# ML estimates (not first-principles results)

MoZnTa3La2O2 (No. 12) by ML-r²SCAN → volume-normalized absorption cross section of a small nanosphere in water (700–1350 nm) 4.76 μm²/μm³
Os2Cu4SiMn3 (No. 115) by ML-r²SCAN → volume-normalized absorption cross section of a small nanosphere in water (700–1350 nm) 3.68 μm²/μm³
Y2Al3Si2 (C2/m) by ML-r²SCAN → volume-normalized absorption cross section of a small nanosphere in water (700–1350 nm) 4.29 μm²/μm³
Co2LaB2 (No. 139) by ML-r²SCAN → volume-normalized absorption cross section of a small nanosphere in water (700–1350 nm) 5.86 μm²/μm³
GaCo2Ti3 (No. 123) by ML-r²SCAN → volume-normalized absorption cross section of a small nanosphere in water (700–1350 nm) 4.57 μm²/μm³
GaZn6La12 (No. 1) by ML-r²SCAN → volume-normalized absorption cross section of a small nanosphere in water (700–1350 nm) 3.88 μm²/μm³
AgRh4La (No. 216) by ML-r²SCAN → volume-normalized absorption cross section of a small nanosphere in water (700–1350 nm) 3.38 μm²/μm³
ZrB2 (No. 191) by ML-r²SCAN → volume-normalized absorption cross section of a small nanosphere in water (700–1350 nm) 4.82 μm²/μm³
In2Al2Ca (No. 129) by ML-r²SCAN → volume-normalized absorption cross section of a small nanosphere in water (700–1350 nm) 4.26 μm²/μm³
CrLa2Se (No. 63) by ML-r²SCAN+rVV10 → volume-normalized absorption cross section of a small nanosphere in water (700–1350 nm) 6.91 μm²/μm³
Zr2SiNi16 (No. 160) by ML-r²SCAN → volume-normalized absorption cross section of a small nanosphere in water (700–1350 nm) 3.88 μm²/μm³
Y4IrTe3 (P-6m2) by ML-r²SCAN+rVV10 → volume-normalized absorption cross section of a small nanosphere in water (700–1350 nm) 9.1 μm²/μm³
CuCa2AlRh (P4/mmm) by ML-r²SCAN → volume-normalized absorption cross section of a small nanosphere in water (700–1350 nm) 6.27 μm²/μm³
Pd2VMo (No. 123) by ML-r²SCAN → volume-normalized absorption cross section of a small nanosphere in water (700–1350 nm) 3.31 μm²/μm³
Sn3Cu2Hf (No. 65) by ML-r²SCAN → volume-normalized absorption cross section of a small nanosphere in water (700–1350 nm) 3.97 μm²/μm³
Zn3Rh2Sr (No. 63) by ML-r²SCAN → volume-normalized absorption cross section of a small nanosphere in water (700–1350 nm) 5.79 μm²/μm³
Al3Cu4AuCa2 (No. 115) by ML-r²SCAN → volume-normalized absorption cross section of a small nanosphere in water (700–1350 nm) 2.83 μm²/μm³
Zn3Ge3Te3Se10 (No. 164) by ML-r²SCAN+rVV10 → volume-normalized absorption cross section of a small nanosphere in water (700–1350 nm) 2.93 μm²/μm³
W5V3 (P4/mmm) by ML-r²SCAN → volume-normalized absorption cross section of a small nanosphere in water (700–1350 nm) 4.25 μm²/μm³
ScSn2Ti6 (No. 225) by ML-r²SCAN → volume-normalized absorption cross section of a small nanosphere in water (700–1350 nm) 4.98 μm²/μm³
ZnCuHfSi (No. 129) by ML-r²SCAN → volume-normalized absorption cross section of a small nanosphere in water (700–1350 nm) 6.13 μm²/μm³
La6SiAs2Te3 (No. 12) by ML-r²SCAN+rVV10 → volume-normalized absorption cross section of a small nanosphere in water (700–1350 nm) 9.5 μm²/μm³
CaLaZn4 (P6/mmm) by ML-r²SCAN → volume-normalized absorption cross section of a small nanosphere in water (700–1350 nm) 5.81 μm²/μm³
InZn5Sr6 (No. 65) by ML-r²SCAN → volume-normalized absorption cross section of a small nanosphere in water (700–1350 nm) 7.26 μm²/μm³
ZnNi4 (No. 87) by ML-r²SCAN → volume-normalized absorption cross section of a small nanosphere in water (700–1350 nm) 3.61 μm²/μm³
AlPt7Ca2Si3 (No. 119) by ML-r²SCAN → volume-normalized absorption cross section of a small nanosphere in water (700–1350 nm) 3.93 μm²/μm³
Y3TiO (P4/mmm) by ML-r²SCAN → volume-normalized absorption cross section of a small nanosphere in water (700–1350 nm) 6.03 μm²/μm³
La6FeAg5 (Cmmm) by ML-r²SCAN → volume-normalized absorption cross section of a small nanosphere in water (700–1350 nm) 7.11 μm²/μm³
Mg6BiTe3Au3N2 (No. 42) by ML-r²SCAN → volume-normalized absorption cross section of a small nanosphere in water (700–1350 nm) 4.54 μm²/μm³
Rh2CaC2 (No. 139) by ML-r²SCAN → volume-normalized absorption cross section of a small nanosphere in water (700–1350 nm) 6.57 μm²/μm³
SnAlFe4C2 (No. 187) by ML-r²SCAN → volume-normalized absorption cross section of a small nanosphere in water (700–1350 nm) 4.62 μm²/μm³
TaBa3P4 (No. 62) by ML-r²SCAN+rVV10 → volume-normalized absorption cross section of a small nanosphere in water (700–1350 nm) 2.97 μm²/μm³